README: all listed values are machine-learned estimates of what the stated method would give and should not be cited as calculations or measurements. Some random noise has been added.

The ML-estimated r2SCAN functional places the relaxed work of adhesion for the Rh(111)/rutile-type IrO2(101) interface after the addition of an amount of H equivalent to 1/2 ML (remark: not checked against measurements) at 1.77 J/m2.
If ML-estimated r2SCAN is used for a layer of Rh(001) on a substrate of tetragonal zirconia-type HfO2(001) with 12.6 atoms of B per square nanometre sandwiched between them (remark: not checked against measurements), the resulting interfacial work of separation is 1.3 J/m2.
Modelling an interface holding S at 6.1 atoms per nm² between Ag(001) and rutile-type IrO2(101) (remark: this method has passed no lab check, and failed one on pairs that react) with ML-estimated r2SCAN+rVV10, one finds that the separation energy per unit area (after relaxation, impurity kept on the side that minimizes the energy) is about 1.41 J/m2.
For polar orthorhombic hafnia-type ZrO2(210) covered first with 3.4 N atoms per square nanometre and then with Sn(100) (remark: not checked against measurements), we find the ML-estimated r2SCAN relaxed adhesion energy (work per area to split the interface, minimized over which surface keeps the impurity) to be 1.01 J/m².
The separation energy per unit area (after relaxation, impurity kept on the side that minimizes the energy) for an interface holding 9.3 atoms/nm² of B between Cu(001) and 4H-type SiC(11-20) (remark: this method failed its lab check), according to ML-estimated r2SCAN+rVV10, is about 2.83 J/m2.
